crystal & space group & theory & result \\
\hline
Sc19Ti2NiPt20 & Imm2 & ML-r2SCAN meta-GGA & d(log moment)/d(log volume) 2.56 \\
Sr₂NiCuSn₄ & Amm2 & ML-r2SCAN meta-GGA & VLT (10 nm film) 31.7 % \\